Machine-learning estimates for possibly hypothetical materials

When Pb3WO8 (R-3m) (temperature: 300 K) is calculated with ML-r²SCAN+U+rVV10, the phonon thermal conductivity is 2.06 W/(m·K).

We ran ML-r²SCAN on Sc2Mn2AlGaPo4S4 (Imma) (temperature: 300 K) and found that its phonon thermal conductivity is 1.75 W/(m·K).